Machine-learning estimates, not calculations

Formula; Space group; Case; Functional; Migration barrier [eV]
Y3Al5O12; Ia-3d; Sn migration by the interstitial mechanism, garnet, charge 0; estimated DFT (r2SCAN); 0.68
ZnS; F-43m; Co migration by the interstitial mechanism, zinc-blende, charge +2; ML-estimated hybrid DFT (HSE06); 0.52
SiC; P63mc; Sn migration by the vacancy mechanism, 4H, on Si's site, paired with a vacancy of Si, charge +2; ML-DFT (r2SCAN); 6.66
tetragonal ZrO2; -; Vac_Zr-mediated Lu_Zr diffusion, charge state -5; ML-estimated DFT (r2SCAN); 3.17
zinc blende ZnSe; -; Vac_Zn-mediated Nb_Zn diffusion, charge state -2; estimated hybrid DFT (HSE06); 1.75
WSe2; P63/mmc; As migration by the interstitial mechanism, bulk 2H, charge +1; ML-estimated DFT (r2SCAN); 1.04
zinc blende AlAs; -; interstitial Zr diffusion, charge state +1; estimated hybrid DFT (HSE06); 2.21
polar orthorhombic HfO2; -; interstitial Mg diffusion, charge state 0; ML-predicted DFT (r2SCAN); 1.87
zinc blende GaSb; -; interstitial Si diffusion, charge state 0; estimated hybrid DFT (HSE06); 0.59
wurtzite BeO; -; interstitial Br diffusion, charge state -1; surrogate DFT (r2SCAN); 0.96